formula; symmetry; case; method; remark; result
As16Ge52Te32 glass; -; -; ML-r2SCAN+rVV10; a learned potential made the glass; density (d) 5.37 g/cc
SnS(100) covered by CaCd2Sb2(0001); -; -; ML-r2SCAN+rVV10; this method failed a lab check; interface separation energy 0.49 J/m2
ML PtTe2 contacted by Sn(100); -; -; ML-r2SCAN+rVV10 with HSE06 band edges; this method failed a lab check; φBn 0.68 eV
GaSmRbH7; No. 14; -; ML-r²SCAN; -; optical permittivity ε_opt 3.70
C4H16I4N2O2Pb; No. 14; -; ML-r2SCAN+rVV10; -; mh 0.44 m_e
TbTiCo2Ge2Pt2; No. 25; -; ML-r²SCAN; -; shear modulus 64 GPa
Ag4Ni9In8La6Ca3; No. 36; -; ML-r²SCAN; -; ΔHf -0.42 eV per atom
PmCl3; No. 13; -; ML-r2SCAN+rVV10; -; ΔHf -2.71 eV per atom
Bi-II; -; dilute limit of Al doping; ML-r2SCAN+rVV10; -; heat of solution ΔH_sol from the pure element 0.59 eV
CoGa3P4; No. 31; -; ML-HSEsol; without LO-TO splitting; highest Γ-point phonon frequency 414 cm^-1
Gd4Ga4O11; Pm; (010) surface; ML-r²SCAN; -; γ_surf 1.31 J/m2
LiNi3Zn2; P-3m1; (10-12) surface; ML-r²SCAN; -; γ_surf 1.60 J/m2
AlZnCuSe3; No. 8; -; ML-r2SCAN+rVV10; -; compression modulus 72 GPa
crystalline W3Ir on amorphous HfSiO4; -; -; ML-r²SCAN; "a learned potential made the glass; this method failed a lab check"; eWF 4.60 eV
Fd-3m SrPd2(111) on P63/mcm Ta5N6(0001); -; -; ML-r2SCAN+rVV10; this method failed a lab check; interface separation energy 2.67 J/m2
TiNa2O3(310) slab; No. 9; -; ML-r²SCAN; -; ionization potential (IP) 4.96 eV